scheelite-type CaMoO$_{4}$(001)/La(111) interface
functional: ML-r2SCAN+rVV10 with HSE06 band edges
electron barrier: 0.5 eV

TlCePo$_{2}$ (space group R$\bar{3}$m), (10$\bar{1}$4) facet, from the bulk band edges
functional: ML-r2SCAN+rVV10
ionization energy: 4.0 eV